Machine-learning estimates, not calculations

[ML-estimated r²SCAN+rVV10] Im-3m Cs(100) on R-3m Ti5Al2C3(0001): work of separation = 0.66 J/m²
[ML-estimated r²SCAN+rVV10] tetragonal CuBSe₂(103) with a hexagonal Mo₂GaC(0001) overlayer (remark: this method failed a lab check: work of separation): work of separation = 2.8 J/m²